Surrogate-model predictions for real and hypothetical materials:

Q: What does ML-r2SCAN+rVV10 give for NbSbS₄ in C2/m, no. 12?
A: The root mean square (RMS) electron velocity on the Fermi surface is 3.9 ×10⁵ m/s.

Q: What does ML-r²SCAN give for Au₂Ag₆Ga₂In₇La₂ in P1, no. 1?
A: The root mean square (RMS) electron velocity on the Fermi surface is 6.5 ×10⁵ m/s.

Task: estimate the ML-r²SCAN result for AlGa₂Ca₂ in C2/m, no. 12.
Answer: root mean square (RMS) electron velocity on the Fermi surface 4.7 ×10⁵ m/s

Q: What does ML-r²SCAN give for NiPd₄Sr in Imma, no. 74?
A: The root mean square (RMS) electron velocity on the Fermi surface is 3.7 ×10⁵ m/s.

Task: estimate the ML-r2SCAN+rVV10 result for Ti₂BeTe₂ in I4/mmm, no. 139.
Answer: root mean square (RMS) electron velocity on the Fermi surface 3.3 ×10⁵ m/s

Q: What does ML-r²SCAN give for ZrNd₂Rb₃S₆ in C2/m, no. 12?
A: The root mean square (RMS) electron velocity on the Fermi surface is 3.6 ×10⁵ m/s.

Task: estimate the ML-r²SCAN result for AuPdSi in Pnma, no. 62.
Answer: root mean square (RMS) electron velocity on the Fermi surface 7.3 ×10⁵ m/s

Task: estimate the ML-r²SCAN result for AgZn₂RuSr in Pm-3m, no. 221.
Answer: root mean square (RMS) electron velocity on the Fermi surface 6.5 ×10⁵ m/s